Values estimated by a neural network for real and hypothetical materials (not calculations).

formula, symmetry, case, method, result
La17Ga24, I-4, (101) surface, ML-RPBE, RPBE-calculated hydrogen adsorption energy ΔE_H* -0.6 eV
PaHfC2, Fd-3m, "single Hf ↔ Pa site swap, charge: 0", ML-r2SCAN, formation energy of a pair of neighbouring anti-site defects -0.2 eV
Ga3AsP2, Imm2, -, ML-r²SCAN+rVV10, shear elastic modulus 54 GPa
full-Heusler Ba2AuSb, -, -, ML-HSE06, estimated electronic band gap 0.9 eV